Machine-learning estimates, not calculations

According to estimated r²SCAN+rVV10, bcc V(110)/orthorhombic Ag3Sn(001) has a work of separation per unit area of 3.1 J/m^2. According to estimated r²SCAN+rVV10, cubic TaN(100)/cubic LaSe(100) has a work of separation per unit area of 1.2 J/m^2. According to estimated r²SCAN+rVV10, cubic CdSe(110)/perovskite GdGaO3(001) has a work of separation per unit area of 0.7 J/m^2. According to estimated r²SCAN+rVV10, Pm-3m FeRh(110) on Pm-3m RuAl(111) has a work of separation per unit area of 4.35 J/m^2.